Estimated by a model fitted to DFT

| Compound | Symmetry | Case | Method | Result |
|---|---|---|---|---|
| corundum (Al2O3) | - | niobium substituting for aluminum paired with interstitial oxygen | estimated HSE06 | binding energy (positive if they attract) (Nb_Al(-1) + O_i(-2) → Nb_Al–O_i(-3)) 0.28 eV |
| wurtzite GaN | P63mc | Ti on the Ga sublattice paired with interstitial Be at nearest-neighbour distance | ML-predicted HSE06 | stabilization energy of the pair in Ti_Ga(0) + Be_i(+2) + e⁻ → Ti_Ga–Be_i(+1) 0.68 eV |